| Formula | Space group | Case | Functional | Remark | Result |
|---|---|---|---|---|---|
| Th₆PdC₄ (thorium palladium carbide) | Cmcm, No. 63 | (130) face | an ML model of the study of adsorption in HSE06+D4 (starting from r²SCAN's structures) | - | E_ads(H) from HSE06+D4 -1.1 eV |
| Na₇VC₈ (sodium vanadium carbide) | Fm-3m, No. 225 | neutral C vacancy defect, C-rich regime | ML-DFT-r2SCAN | - | ΔEf 1.3 eV |
| BaPt₄As₆ (barium platinum arsenide) | P2₁/c, No. 14 | - | ML-DFT-r2SCAN | - | estimated energy band gap 0.2 eV |
| ThHf₂O₆ (thorium hafnium oxide) | C2/m, No. 12 | - | ML-DFT-HSE06 | - | high-frequency dielectric constant ε∞ 3.8 |
| MnFeSi₂ (manganese iron silicide) | P2₁, No. 4 | - | ML-r²SCAN, quasi-harmonic to first order | - | r²SCAN orientation-averaged coefficient of linear thermal expansion at 300 K 11 10⁻⁶/K |
| Be₂Zn₃Mo₅O₂₀ (beryllium zinc molybdenum oxide) | C2/m, No. 12 | - | ML-r²SCANh | without LO-TO splitting | maximum zone-center phonon frequency (no LO-TO splitting) 1066 cm^-1 |
| orthorhombic Sn₂S₃(101) deposited on TiO₂(110) [P4₂/mnm] | - | - | ML-r²SCAN+rVV10 | this method failed a lab check | work of separation per unit area 0.3 J/m^2 |
| Ti₂Nb₂Ga₂Sb₂O₁₅ | Fd-3m, No. 227 | - | ML-DFT-HSE06 | - | high-frequency dielectric constant ε∞ 5.7 |
| cubic GeTe(111)/orthorhombic K₂Se₃(110) heterostructure | - | - | ML-r²SCAN+rVV10 with HSE06 band edges | - | band offset VBM(GeTe) − VBM(K₂Se₃) 1.0 eV |
| MgSc₂Ag₈Ir₁₅Au₄ | P4/mmm, No. 123 | - | ML-DFT-r2SCAN | - | E_f -0.1 eV/atom |
| amorphous Sb₁₆Te₄₈Se₃₆ (at.%) | - | - | ML-r²SCAN with HSE06's shift | a learned potential made the glass; this method failed a lab check | estimated Tauc band gap 0.7 eV |
| AgNbO₃/PbHfO₃ heterojunction on NdScO₃(001) | - | - | an ML model of a dielectric-dependent hybrid + SOC | this method failed a lab check | band offset CBM(PbHfO₃) − CBM(AgNbO₃) 1.1 eV |